* triclinic neodymium copper titanium oxide (Nd2CuTiO6) [P-1, No. 2]: ML-r2SCAN meta-GGA hole mass 2.8 m0
* orthorhombic Cu3Te2Pd3O12 [Amm2, No. 38]: ML-r2SCAN meta-GGA shear elastic modulus 55 GPa